ML estimates for known or invented materials

With an ML model of a learned potential, we obtain for a-Ge–Te–Se (24 at.% Ge, 44 at.% Te and 32 at.% Se) a mass density of 4.78 g/cm3.
Calculations on a-Ga–Ge–Te–S (20 at.% Ga, 39 at.% Ge, 28 at.% Te and 13 at.% S) with an ML model of a learned potential yield a mass density of 4.84 g/cm3.
Calculations on a-GeYAlOx (Ge:Y:Al = 44:34:22) with an ML model of a learned potential yield a mass density of 4.12 g/cm3.
Calculations on a-Mg-Ta-Si-O-N (cation ratio Mg:Ta:Si = 45:32:23, N/(N+O) = 0.26) with an ML model of a learned potential yield a mass density of 5.10 g/cm3.
With an ML model of a learned potential, we obtain for a-Sb–Te–Se (49 at.% Sb, 9 at.% Te and 42 at.% Se) a mass density of 5.52 g/cm3.
With an ML model of a learned potential, we obtain for a-Ga–Ge–Se–S (14 at.% Ga, 28 at.% Ge, 49 at.% Se and 9 at.% S) a mass density of 4.42 g/cm3.
With an ML model of a learned potential, we obtain for a-As–Te–Se (27 at.% As, 65 at.% Te and 8 at.% Se) a mass density of 5.44 g/cm3.
With an ML model of a learned potential, we obtain for a-Ge-Y-O-N (cation ratio Ge:Y = 90:10, N/(N+O) = 0.32) a mass density of 4.06 g/cm3.
Calculations on a-Ge–Si–Se (17 at.% Ge, 8 at.% Si and 75 at.% Se) with an ML model of a learned potential yield a mass density of 3.72 g/cm3.
Calculations on amorphous Ta60Se37Al3 oxynitride with 26% N with an ML model of a learned potential yield a mass density of 5.86 g/cm3.
Calculations on a-Ge-Sc-O-N (cation ratio Ge:Sc = 95:5, N/(N+O) = 0.09) with an ML model of a learned potential yield a mass density of 3.40 g/cm3.
With an ML model of a learned potential, we obtain for a-Ge–Si–Te (24 at.% Ge, 68 at.% Si and 8 at.% Te) a mass density of 4.11 g/cm3.
Calculations on a-Si-Ta-Sr-O-N (cation ratio Si:Ta:Sr = 42:36:22, N/(N+O) = 0.21) with an ML model of a learned potential yield a mass density of 5.04 g/cm3.
With an ML model of a learned potential, we obtain for amorphous Si46Al28Ta26 oxide a mass density of 3.64 g/cm3.
With an ML model of a learned potential, we obtain for a-Ti-Si-Ta-O-N (cation ratio Ti:Si:Ta = 59:38:3, N/(N+O) = 0.3) a mass density of 3.82 g/cm3.
Calculations on a-Si-Ca-O-N (cation ratio Si:Ca = 65:35, N/(N+O) = 0.38) with an ML model of a learned potential yield a mass density of 2.98 g/cm3.
Calculations on a-Ge–As (64 at.% Ge and 36 at.% As) with an ML model of a learned potential yield a mass density of 4.88 g/cm3.
Calculations on a-TiSiSrOx (Ti:Si:Sr = 56:32:12) with an ML model of a learned potential yield a mass density of 3.59 g/cm3.
With an ML model of a learned potential, we obtain for a-Si-Al-O-N (cation ratio Si:Al = 59:41, N/(N+O) = 0.32) a mass density of 2.73 g/cm3.
Calculations on amorphous As71Al29 oxide with an ML model of a learned potential yield a mass density of 3.28 g/cm3.
Calculations on a-Te-Ta-Mg-O-N (cation ratio Te:Ta:Mg = 85:9:6, N/(N+O) = 0.39) with an ML model of a learned potential yield a mass density of 4.95 g/cm3.
With an ML model of a learned potential, we obtain for a-SiMgSrOx (Si:Mg:Sr = 45:31:24) a mass density of 3.16 g/cm3.
With an ML model of a learned potential, we obtain for amorphous La49Si44Ti7 oxide a mass density of 4.59 g/cm3.
With an ML model of a learned potential, we obtain for a-Ti-Si-Sc-O-N (cation ratio Ti:Si:Sc = 72:19:9, N/(N+O) = 0.23) a mass density of 4.05 g/cm3.